Estimates for ideal, clean interfaces

P21/m Ir4Si5(100) on Fd-3m Ge(111); ML-predicted r²SCAN+rVV10 (remark: this method failed a lab check: work of separation); work per unit area to separate the interface into two free surfaces: 2 J m⁻²
cubic PbS(110)/hexagonal BeO(11$\bar{2}$0) stack; ML-predicted r²SCAN+rVV10; work per unit area to separate the interface into two free surfaces: 0.38 J m⁻²
cubic Co$_{2}$MnSi(110)/hexagonal YbSi$_{2}$(11$\bar{2}$1) stack; ML-predicted r²SCAN+rVV10; work per unit area to separate the interface into two free surfaces: 3.07 J m⁻²
rhombohedral RbTbSe$_{2}$(10$\bar{1}$4)/orthorhombic SrCaSi(001) stack; ML-predicted r²SCAN+rVV10; work per unit area to separate the interface into two free surfaces: 0.73 J m⁻²
cubic TaN(100)/orthorhombic Sr$_{2}$Si(100) stack; ML-predicted r²SCAN+rVV10 (remark: this method failed a lab check: work of separation); work per unit area to separate the interface into two free surfaces: 0.76 J m⁻²
cubic Co$_{2}$MnAl(100)/cubic CuAu$_{3}$(100) stack; ML-predicted r²SCAN+rVV10; work per unit area to separate the interface into two free surfaces: 4.03 J m⁻²
Fm-3m ScAs(100) on Fm-3m PbS(100); ML-predicted r²SCAN+rVV10 (remark: this method failed a lab check: work of separation); work per unit area to separate the interface into two free surfaces: 0.53 J m⁻²
cubic Ti$_{3}$AlC(110)/hexagonal YCu$_{5}$(0001) stack; ML-predicted r²SCAN+rVV10; work per unit area to separate the interface into two free surfaces: 3.44 J m⁻²